# Values estimated by a neural network

YPO₃ in R3m | ML-r2SCAN | largest longitudinal g: 128 mV m/N